ML-r²SCAN+rVV10 with HSE06 band edges gives the interface between Mo(110) and ZrO<sub>2</sub>(210) (polar orthorhombic hafnia type) an electron barrier of 1.6 eV. ML-r²SCAN+rVV10 with HSE06 band edges predicts that the interface between Cu(111) and In<sub>2</sub>O<sub>3</sub>(0001) (corundum type) has an electron barrier of -0.1 eV. ML-r²SCAN+rVV10 with HSE06 band edges predicts that the interface between Ir(111) and Ga<sub>2</sub>O<sub>3</sub>(01−12) (corundum type) has an electron barrier of 1.7 eV. ML-r²SCAN+rVV10 with HSE06 band edges gives the interface between Pd(111) and Zr-terminated orthorhombic perovskite-structured CaZrO<sub>3</sub>(010) an electron barrier of 2.9 eV. ML-r²SCAN+rVV10 with HSE06 band edges gives Ce(001) on AlF3(01−12) (rhombohedral trifluoride structure) an electron barrier of 2.2 eV. ML-r²SCAN+rVV10 with HSE06 band edges gives the interface between Pd(001) and zircon-structured YVO<sub>4</sub>(100) an electron barrier of 0.7 eV. ML-r²SCAN+rVV10 with HSE06 band edges predicts that the interface between Au(111) and rock salt-structured KBr(110) has an electron barrier of 3.1 eV. ML-r²SCAN+rVV10 with HSE06 band edges gives the interface between Cu(001) and baryte-structured BaSO<sub>4</sub>(001) an electron barrier of 3.9 eV. ML-r²SCAN+rVV10 with HSE06 band edges gives the interface between Mg(0001) and rock salt-structured SrO(001) an electron barrier of 1.4 eV. ML-r²SCAN+rVV10 with HSE06 band edges gives the interface between CoAl(110) and Sr-terminated orthorhombic perovskite-structured SrHfO<sub>3</sub>(010) an electron barrier of 2.5 eV. ML-r²SCAN+rVV10 with HSE06 band edges gives the interface between Ag(001) and wurtzite-structured BeO(10−10) an electron barrier of 5.1 eV. ML-r²SCAN+rVV10 with HSE06 band edges predicts that the interface between Fe(110) and Ca-terminated orthorhombic perovskite-structured CaSnO<sub>3</sub>(010) has an electron barrier of 0.3 eV.